Rough figures, taken from calculations and perturbed at random.

Evaluating the segregation energy per defect for a Σ3(111) grain boundary in Cu with O in hole 2 with approximate r2SCAN meta-GGA gives 0.1 eV.
Modelling the Σ = 11 (113) boundary in iridium with silicon segregated to the large-volume substitutional site with approximate LDA (VASP, on a learned potential's structure, mesh ang: 32), one finds that the segregation energy per defect is -0.07 eV.
This section concerns Ir Σ13(320) GB + S_Ir (open site), whose segregation energy per defect in approximate r2SCAN meta-GGA is -2.84 eV.
[approximate r2SCAN (Ansatz, relaxing)] The segregation energy per defect for a Σ9(114) GB in tungsten with interstitial B at site 1 in a 2-fold supercell is -4.14 eV.
Evaluating the segregation energy per defect for the Ru (10-12) grain boundary with substitutional S at the tight site with approximate r2SCAN meta-GGA gives about -1.7 eV.
